Machine-learning estimates, not calculations

ML-predicted r2SCAN+rVV10 predicts that full-Heusler Co2FeAl(111) grown on hexagonal Hf5Ge3(0001) has a work of interfacial separation of 4.3 J/m².